{"formula": "Ca2N/1L α-In2Se3 (octahedral In down) contact", "xc": "ML-r2SCAN+rVV10 with HSE06 band edges", "remark": "this method failed a lab check", "electron barrier [eV]": -0.22}
{"formula": "glassy SiO2–Al2O3–B2O3 (56.1 mol% SiO2, 27.3 mol% Al2O3, 16.5 mol% B2O3)", "xc": "ML-r2SCAN with HSE06's shift", "remark": "a learned potential made the glass; this method failed a lab check", "predicted Tauc gap [eV]": 6.73}